crystal; symmetry; case; functional; remark; result
Al8Ti4Ca3SrO24; R3m; -; ML-r2SCAN; -; static dielectric constant ε0 25.7
In0.3125Ga0.6875As0.4375Sb0.5625/GaSb on GaSb(001); -; -; ML-HSE06 + SOC; this method failed a lab check; valence band discontinuity ΔEv (positive if higher in In0.3125Ga0.6875As0.4375Sb0.5625) -0.15 eV
Al3SbO7; P-1; carriers: electrons; ML-HSE06 without spin-orbit coupling, over all directions; -; average electron effective mass 0.45 m_0
Sn4Y9S10; Cmmm; (001) slab; ML-r2SCAN; -; work function φ 4.69 eV
LaxY1−xInO3 (x = 0.5)/Ba0.5Pb0.5Zr0.75Ge0.25O3 grown on LaSc0.5In0.5O3(001); -; -; an ML model of a dielectric-dependent hybrid + SOC; this method failed a lab check; valence band discontinuity ΔEv (positive if higher in La0.5Y0.5InO3) -0.33 eV
amorphous (TeO2)0.65(WO3)0.35; -; -; ML-r2SCAN+rVV10; a learned potential made the glass; Young's modulus 46.5 GPa
ordered Hf0.5Zr0.5O2; Cmmm; Co dopant on a Hf site, Δμ at the growth limit of lowest defect ΔHf; ML-r2SCAN with HSE06 band edges; further charges may be stable; formation energy with the Fermi level at midgap 0.95 eV
RbSrPS4; Pnma; -; ML-r2SCAN+rVV10; without LO-TO splitting; highest phonon wavenumber at q = 0 (without LO–TO splitting) 585 cm-1
Ir9LaCaO17; I41/amd; (101) slab; ML-r2SCAN; -; E_surf 1.33 J/m^2
NbS2/1L-BiOI junction; -; -; ML-r2SCAN+rVV10 with HSE06 band edges; this method failed a lab check; barrier height ΦBn 1.31 eV
MnK2RbO4; I-42m; -; ML-r2SCAN+U; -; average electron effective mass 4.7 m_0
amorphous In30Ag11Se59; -; -; ML-r2SCAN with HSE06's shift; "a learned potential made the glass; this method failed a lab check"; estimated E_Tauc 1.10 eV
SnMnZn2O6; P-1; Sn and Zn on each other's sites, charge: 0; ML-r2SCAN+U; -; antisite pair formation energy (nearby sites) 0.58 eV
BiInTe3; P212121; -; ML-r2SCAN+rVV10; -; valence-band hole effective mass 0.74 m_0
Ti3Mg2C; P4132; -; ML-PBEsol; -; heat of formation -0.24 eV per atom
ZnCaO2; R-3m; Au interstitial; an ML model of the study of a defect (r2SCAN, against HSE06's band edges); further charges may be stable; ΔHf of the defect at EF = E_VBM + Eg/2 in its most favorable growth limit 4.11 eV